Machine-learning estimates, not calculations

At the ML-predicted HSE06 level, F_i diffusion in θ-Al2O3 (q = +1) shows a migration barrier of 1.83 eV.
At the ML-predicted HSE06 level, a complex of an aluminum-for-silicon substitution and an oxygen interstitial defect in β-N4Si3 (space group P63/m, hexagonal) shows a pairing energy ((Al_Si-O_i)^{-1} from Al_Si^{-1} + O_i^{0}, positive = bound) of 0.37 eV.
At the estimated HSE06 level, a complex of a carbon-for-oxygen substitution and a tungsten-for-scandium substitution in cubic O3Sc2 (space group Ia-3, cubic) shows a pairing energy (Fermi energy at mid-gap, positive = bound) of 2.25 eV.
At the ML-estimated HSE06 level, a complex of a beryllium-for-yttrium substitution and a beryllium-for-yttrium substitution in cubic O3Y2 shows a pairing energy (neutral pair from neutral constituents, positive = bound) of 1.32 eV.
At the ML-estimated HSE06 level, Cu on Sr's site next to interstitial K in tetragonal SrTiO3 (space group I4/mcm) (remark: shallow levels aren't counted) shows a (+1/0) thermodynamic transition level above the valence band edge of 1.09 eV.
At the ML-predicted HSE06 level, C on N's site next to Si on N's site in wurtzite GaN (space group P63mc) shows a pairing energy ((C_N-Si_N)^{+4} from C_N^{+1} + Si_N^{+3}, positive = bound) of 2.93 eV.
According to ML-estimated HSE06, F on O's site next to Si on O's site in monoclinic ZrO2 (space group P21/c) has a pairing energy ((F_O-Si_O)^{+1} from F_O^{+1} + Si_O^{0}, positive = bound) of 0.33 eV.
At the ML-estimated r2SCAN level, Fe migration by the interstitial mechanism in HfO2 (space group P21/c) (monoclinic, charge +3) shows a migration barrier of 3.34 eV.
According to estimated HSE06, a complex of an yttrium-for-titanium substitution and a nickel interstitial defect in anatase (O2Ti) (remark: shallow levels aren't counted) has a (+2/+1) thermodynamic transition level above the valence band edge of 0.81 eV.
At the ML-HSE06 level, Ti on Hf's site next to interstitial C in HfSiO4 (space group I41/amd) shows a pairing energy ((Ti_Hf-C_i)^{-1} from Ti_Hf^{-1} + C_i^{0}, positive = bound) of 1.2 eV.
At the ML-predicted HSE06 level, a complex of silver at a substitutional site and ruthenium at a substitutional site in Si (remark: shallow levels aren't counted) shows a (+1/0) thermodynamic transition level above the valence band edge of 0.38 eV.
At the surrogate HSE06 level, W on B's site next to interstitial H in BN (space group F-43m) shows a pairing energy ((W_B-H_i)^{+4} from W_B^{+3} + H_i^{+1}, positive = bound) of -1.45 eV.